Machine-learning estimates, not calculations

At the ML-predicted r2SCAN+rVV10 level, I4/m Zr5Te4(110) on Pnma TiSi(110) shows a work of interfacial separation of 1.34 J m-2.
At the ML-predicted r2SCAN+rVV10 level, body-centered cubic K(111)/rhombohedral Sb2Te2Se(0001) (remark: this method failed a lab check: work of separation) shows a work of interfacial separation of 0.79 J m-2.
At the ML-predicted r2SCAN+rVV10 level, L12 TmIn3(111)/cubic CoSi2(111) shows a work of interfacial separation of 2.35 J m-2.
According to ML-predicted r2SCAN+rVV10, Al(001) on HfO2(−111) (baddeleyite structure) (remark: this method failed a lab check: a work of adhesion's change between two substrates) has a work of separation (WoS) of 1.19 J m-2.
According to ML-predicted r2SCAN+rVV10, hexagonal Tc(0001)/face-centered cubic Rh(100) has a work of interfacial separation of 5.31 J m-2.
At the ML-predicted r2SCAN+rVV10 level, Pm-3n V3Si(100) on Fm-3m TiN(100) shows a work of interfacial separation of 2.7 J m-2.
At the ML-predicted r2SCAN+rVV10 level, tetragonal VNi3(001)/cubic ZnS(100) (remark: this method failed a lab check: work of separation) shows a work of interfacial separation of 2.63 J m-2.
At the ML-predicted r2SCAN+rVV10 level, Mo(110) on VN(001) (rock salt structure) (remark: this method has passed no lab check, and failed one on pairs that react) shows a work of separation (WoS) of 2.87 J m-2.